ML estimates for materials that may not exist (not simulated directly):

ML-DFT-HSE06 run on NaPu2RuPd6 (P21/c) finished: estimated band gap = 0.00 eV
ML-DFT-r2SCAN run on orthorhombic SmAg3S3 (Pmn2_1, no. 31) (remark: 4f levels left out) finished: estimated band gap = 1.27 eV
ML-DFT-HSE06 run on tetragonal LiCuBi2Te4 (I-4, no. 82) finished: estimated band gap = 0.99 eV
ML-r2SCAN+rVV10 run on AlB2-type YSi2(10-10)/AlInAs2(112) [zincblende (110)] interface, coincidence cell 2 (remark: this method failed a lab check) finished: work of separation = 0.87 J/m²
ML-DFT-r2SCAN run on orthorhombic Zr2Ra2Mg3 (Cmmm, no. 65) finished: plasma frequency = 2.73 eV
ML-r2SCAN, quasi-harmonic to first order run on rhombohedral YIn(AlO3)2 (R32, no. 155) finished: mean linear thermal expansion at 300 K by r2SCAN = 6.7 10⁻⁶/K
ML-r2SCAN+rVV10 run on amorphous Ge38As15Se47 (remark: a learned potential made the glass) finished: Young's modulus = 26.8 GPa
ML-DFT-r2SCAN run on fcc nickel, isolated Al solute atom finished: heat of solution from its element = -1.50 eV
ML-DFT-r2SCAN run on orthorhombic Lu3SbTe2 (Immm, no. 71) finished: resistivity at 300 K = 29.0 μΩ cm
ML-r2SCAN+rVV10 run on F-43m CdTe(110) on Cmcm TlI(010) (remark: this method failed a lab check) finished: work of separation = 0.28 J/m²
ML-r2SCAN+rVV10 run on HfMo2(110)/ScPt3(111) interface (remark: this method failed a lab check) finished: work of separation = 4.66 J/m²
ML-r2SCAN, quasi-harmonic to first order run on MgIrGa (I4mm) finished: mean linear thermal expansion at 300 K by r2SCAN = 11.5 10⁻⁶/K